According to ML-r²SCAN, cubic C1 Eu1 Ru3 (#221) has an interband part of Im ε(ω) at a photon energy of 2 eV of 18.
At the ML-r²SCAN level, rhombohedral Al3 Mg1 (#166) shows an interband part of Im ε(ω) at a photon energy of 2 eV of 26.
At the ML-r²SCAN level, tetragonal B2 La2 Rh5 Zn1 (#127) shows an interband part of Im ε(ω) at a photon energy of 2 eV of 18.
According to ML-r²SCAN, cubic Co1 Ni1 Rh1 Y1 (#216) has an interband part of Im ε(ω) at a photon energy of 2 eV of 21.
At the ML-r²SCAN level, Sc4MnSe2 (Cmcm) shows an interband part of Im ε(ω) at a photon energy of 2 eV of 12.
According to ML-r²SCAN, NiPtNb (I4mm) has an interband part of Im ε(ω) at a photon energy of 2 eV of 24.
According to ML-r²SCAN, Ba2Ni6ZnP (C2/m) has an interband part of Im ε(ω) at a photon energy of 2 eV of 17.
At the ML-r²SCAN level, tetragonal Au1 Cu1 Hf4 Pd1 Zn2 (#129) shows an interband part of Im ε(ω) at a photon energy of 2 eV of 21.
According to ML-r²SCAN, tetragonal Ag4 Au2 Ga3 Ni2 Re4 Zr6 (#119) has an interband part of Im ε(ω) at a photon energy of 2 eV of 25.
At the ML-r²SCAN level, orthorhombic ordered Zr7W0.5Mo0.5 (#65) shows an interband part of Im ε(ω) at a photon energy of 2 eV of 19.
At the ML-r²SCAN level, orthorhombic Al15 Pr3 V4 Zn2 (#71) shows an interband part of Im ε(ω) at a photon energy of 2 eV of 26.
According to ML-r²SCAN, monoclinic Al1 Ba2 Pt5 Sn1 Zn7 (#6) has an interband part of Im ε(ω) at a photon energy of 2 eV of 16.
At the ML-r²SCAN level, hexagonal Cu3 Pd2 Sr1 (#191) shows an interband part of Im ε(ω) at a photon energy of 2 eV of 12.
At the ML-r²SCAN level, tetragonal Au1 In1 Mg3 (#82) shows an interband part of Im ε(ω) at a photon energy of 2 eV of 18.
According to ML-r²SCAN, Sr5Si4As6Rh25 (P-1) has an interband part of Im ε(ω) at a photon energy of 2 eV of 21.
At the ML-r²SCAN level, Ba2Ag5In5 (Amm2) shows an interband part of Im ε(ω) at a photon energy of 2 eV of 21.
According to ML-r²SCAN, orthorhombic Au6 Ca7 In3 Ru3 Sn7 (#63) has an interband part of Im ε(ω) at a photon energy of 2 eV of 19.
At the ML-r²SCAN level, tetragonal Eu1 Ge2 Pd2 (#139) shows an interband part of Im ε(ω) at a photon energy of 2 eV of 9.
At the ML-r²SCAN level, monoclinic Al2 Au8 Sn1 (#12) shows an interband part of Im ε(ω) at a photon energy of 2 eV of 19.
At the ML-r²SCAN level, PdPtAgSn (F-43m) shows an interband part of Im ε(ω) at a photon energy of 2 eV of 5.3.
According to ML-r²SCAN, tetragonal Co3 Mn5 (#139) has an interband part of Im ε(ω) at a photon energy of 2 eV of 23.
According to ML-r²SCAN, Nb7Zn5Pd2Rh4 (P4/mmm) has an interband part of Im ε(ω) at a photon energy of 2 eV of 28.
According to ML-r²SCAN, LaMg4Ir2 (P42/mnm) has an interband part of Im ε(ω) at a photon energy of 2 eV of 21.
According to ML-r2SCAN+rVV10, orthorhombic Pd3 Te2 (#34) has an interband part of Im ε(ω) at a photon energy of 2 eV of 14.
At the ML-r²SCAN level, tetragonal Ca2 Cu1 Sc3 Sn4 (#81) shows an interband part of Im ε(ω) at a photon energy of 2 eV of 18.
According to ML-r²SCAN, monoclinic C1 Ni1 Si2 V1 Y2 (#8) has an interband part of Im ε(ω) at a photon energy of 2 eV of 17.
According to ML-r²SCAN, Ca5Ru2Cu (I4/mcm) has an interband part of Im ε(ω) at a photon energy of 2 eV of 16.
According to ML-r2SCAN+rVV10, orthorhombic GeTe2 (germanium ditelluride) (#72) has an interband part of Im ε(ω) at a photon energy of 2 eV of 6.6.
According to ML-r²SCAN, trigonal B1 Ir2 Mg1 Rh1 (#164) has an interband part of Im ε(ω) at a photon energy of 2 eV of 21.
At the ML-r²SCAN level, tetragonal Ag1 Ga2 Pt2 (#127) shows an interband part of Im ε(ω) at a photon energy of 2 eV of 18.
According to ML-r²SCAN, HfCrPd2 (P4/mmm) has an interband part of Im ε(ω) at a photon energy of 2 eV of 19.
At the ML-r²SCAN level, antiperovskite Ce3InC shows an interband part of Im ε(ω) at a photon energy of 2 eV of 18.